Estimated by a model fitted to DFT

1. Fd-3m LaNi2(100) on Cmcm LaRh(010): surrogate r²SCAN+rVV10 work of separation W$_{sep}$ 1.87 J/m^2
2. orthorhombic BaTiO$_{3}$ (010) on top of Sr$_{2}$NBr (10-14): surrogate r²SCAN+rVV10 work of separation W$_{sep}$ 0.74 J/m^2
3. Hf$_{3}$Ge (110) on top of GdGaO$_{3}$ (001): surrogate r²SCAN+rVV10 (remark: this method failed a lab check: work of separation) work of separation W$_{sep}$ 3.24 J/m^2
4. TiW (110) [bcc (110)] on top of LaRh (111): surrogate r²SCAN+rVV10 work of separation W$_{sep}$ 3.13 J/m^2
5. Rh$_{2}$S$_{3}$ (100) on top of HfPdSn (110): surrogate r²SCAN+rVV10 work of separation W$_{sep}$ 2.3 J/m^2
6. SrS$_{2}$ (112) on top of Mg$_{2}$Sn (110): surrogate r²SCAN+rVV10 work of separation W$_{sep}$ 1.32 J/m^2
7. Pnma BaBr2(100) on Fm-3m RbI(100): surrogate r²SCAN+rVV10 work of separation W$_{sep}$ 0.32 J/m^2
8. CuGaSe$_{2}$ (101) on top of ZnWO$_{4}$ (010): surrogate r²SCAN+rVV10 work of separation W$_{sep}$ 0.42 J/m^2
9. Al$_{2}$O$_{3}$ (100) (β-gallia structure) covered by Pt$_{3}$Sn (111): surrogate r²SCAN+rVV10 (remark: this method failed a lab check: a work of adhesion's change between two substrates) work of separation W$_{sep}$ 0.6 J/m^2
10. Pm-3m RuAl(100) on P63/m Si3N4(10-10): surrogate r²SCAN+rVV10 (remark: this method failed a lab check: work of separation) work of separation W$_{sep}$ 3.72 J/m^2
11. ZrSi (001) on top of PdHg (101): surrogate r²SCAN+rVV10 work of separation W$_{sep}$ 2.65 J/m^2
12. LaSeF (0001) on top of Li$_{2}$Se (111): surrogate r²SCAN+rVV10 work of separation W$_{sep}$ 0.65 J/m^2
13. InGaZnO$_{4}$ (11-20) on top of Sm$_{2}$O$_{2}$Te (103): surrogate r²SCAN+rVV10 work of separation W$_{sep}$ 1.36 J/m^2
14. Tl(0001) on BaO(110) (rock salt structure): surrogate r²SCAN+rVV10 (remark: this method failed a lab check: a work of adhesion's change between two substrates) work of separation W$_{sep}$ 0.82 J/m^2
15. ThTe (110) on top of Sr (0001): surrogate r²SCAN+rVV10 work of separation W$_{sep}$ 1.05 J/m^2
16. NiSi$_{2}$ (110) (fluorite structure) covered by Ir (111): surrogate r²SCAN+rVV10 (remark: this method has passed no lab check, and failed one on pairs that react) work of separation W$_{sep}$ 4.28 J/m^2